# ML estimates for known or invented materials (not simulated directly)

When the (111) surface of BaSc2Te4 (space group P2/m) is calculated with ML-DFT-r2SCAN, the specific surface energy is 0.3 J/m2.

When KBS4N4 (space group I41/a) is calculated with ML-DFT-HSE06, the estimated band gap is 4.1 eV.

When B1 MgO(100) covered by rhombohedral CdCl2(0001) is calculated with ML-r2SCAN+rVV10 with HSE06 band edges, the Ev(film) - Ev(substrate) is -2.6 eV.

When the In0.1875Ga0.8125As0.5625P0.4375/Zn0.3125Hg0.6875S interface, strained to In0.5Al0.25Ga0.25As0.3125P0.6875 (001) is calculated with ML-HSE06 with spin–orbit coupling (remark: this method failed a lab check), the Ec(second layer) - Ec(first layer) is -0.9 eV.

We ran ML-DFT-r2SCAN on GdZr2Sc16N19 (space group P41212) and found that its resistivity ρ at 300 K is 21 μΩ-cm.

We ran ML-r2SCAN+rVV10 on amorphous B56N44 at 3.463 g/cm³ (remark: a learned potential made the glass) and found that its formation energy per atom (E_form) is -0.6 eV per atom.

We ran an ML model of the study of a defect (r2SCAN, against HSE06's band edges) on a H interstitial defect (H_i) in barium pentatitanate (space group P21/c) (remark: further charges may be stable) and found that its defect formation enthalpy at mid-gap EF under the growth conditions most favourable to the defect is -0.4 eV.

We ran ML-DFT-r2SCAN on NbCuSi (space group I4/mmm) and found that its modulus of elasticity in shear is 102 GPa.

We ran ML-DFT-HSE06 on Sr3GeF2 (space group Immm) and found that its estimated band gap is 0.5 eV.

We ran ML-DFT-r2SCAN on the Cr impurity in Ag at T = 600 K and found that its grain boundary segregation free energy is 0.0 eV.

When the KCl(001) (rock salt structure)–CuZn(110) interface is calculated with ML-r2SCAN+rVV10 (remark: this method failed a lab check), the ideal work of separation (W_sep) is 0.3 J/m2.

When hafnium zirconate(11-1) surface (space group P2/c) is calculated with ML-DFT-r2SCAN, the specific surface energy is 1.3 J/m2.

When Rb4PbO4(101) surface (space group P-1) is calculated with ML-DFT-r2SCAN, the ionisation energy is 3.3 eV.

When LaSmO2F2 (space group I-4) (300 K) is calculated with ML-DFT-r2SCAN, the lattice thermal conductivity κl in the absence of isotopic disorder is 5 W/mK.

When Ag2YSbO6 (space group Cccm) is calculated with ML-r2SCAN+rVV10, the estimated band gap is 0.2 eV.

When the Al0.125In0.875P/ZnS0.5Se0.4375Te0.0625 interface, strained to Al0.4375Ga0.5625As (001) is calculated with ML-HSE06 with spin–orbit coupling (remark: this method failed a lab check), the Ev(first layer) - Ev(second layer) is 0.5 eV.

We ran ML-DFT-r2SCAN on YSc2AgC (space group P-6m2) and found that its modulus of elasticity in shear is 36 GPa.

When Sr13Th21RhN29(011) surface (space group P2) is calculated with ML-DFT-r2SCAN, the specific surface energy is 0.9 J/m2.

When a MoSc/a-Al2O3 stack is calculated with ML-DFT-r2SCAN (remark: a learned potential made the glass; this method failed a lab check), the effective workfunction Φ_eff is 3.5 eV.

We ran ML-DFT-r2SCAN on MgSiF6 (space group R-3) and found that its electronic contribution to the dielectric constant from r2SCAN is 1.9.

When the LaOBr(001) (matlockite structure)–Rh(111) interface is calculated with ML-r2SCAN+rVV10 with HSE06 band edges, the n-type Schottky barrier height is 1.7 eV.

When Fd-3m Ge(110) on I41/amd BaCu2O2(001), fit 2 is calculated with ML-r2SCAN+rVV10 (remark: this method failed a lab check), the separation work is 1.1 J/m2.

When SrCaSc2Te5(103) surface (space group Pnma) is calculated with ML-r2SCAN+rVV10, the specific surface energy is 0.6 J/m2.

When Sr10Li2Fe5Ag3As5 (space group Pmm2) is calculated with ML-DFT-r2SCAN, the formation energy is -0.5 eV per atom.

We ran ML-DFT-r2SCAN on Li3Gd3Nb4O4(001) surface (space group P4/mmm) and found that its electron work function is 2.3 eV.

We ran ML-DFT-r2SCAN on a dilute Ni solute in Te (space group Fm-3m) and found that its enthalpy of solution from the pure element is -0.1 eV.

When HfSn3O8 (space group Immm) is calculated with ML-DFT-r2SCAN, the static dielectric constant κ is 14.

We ran ML-DFT-r2SCAN on CaGeIn4(150) surface (space group Cmcm) and found that its electron work function is 3.8 eV.

When rhombohedral InSe(0001) covered by rhombohedral InGaZnO4(11-20) is calculated with ML-r2SCAN+rVV10 with HSE06 band edges, the Ev(film) - Ev(substrate) is -0.9 eV.

We ran ML-DFT-r2SCAN on Pd3AuIn(110) surface (space group Cmcm) and found that its electron work function is 4.7 eV.

When LaZn2PN4 (space group I-42m) is calculated with ML-r2SCAN+rVV10, the formation energy is -0.9 eV per atom.

We ran ML-r2SCAN+rVV10 on a-Y0.65La0.35OxNy (N/(N+O) = 0.2) (remark: a learned potential made the glass) and found that its ρ is 5.4 g/cm³.